Estimates for ideal, clean interfaces

Pm-3m AuZn(111) on C2/m TiO(20-1) by ML-predicted r²SCAN+rVV10 => ideal work of separation (W_sep) 2.4 J/m^2
cubic CsF(100) grown on wurtzite CuI(10-10) by ML-predicted r²SCAN+rVV10 => ideal work of separation (W_sep) 0.3 J/m^2
tetragonal TaO2(110) grown on monoclinic NbSb2(10-1) by ML-predicted r²SCAN+rVV10 => ideal work of separation (W_sep) 0.9 J/m^2
Fm-3m Co2MnSi(110) on Fd-3m LaRh2(100) by ML-predicted r²SCAN+rVV10 => ideal work of separation (W_sep) 3.3 J/m^2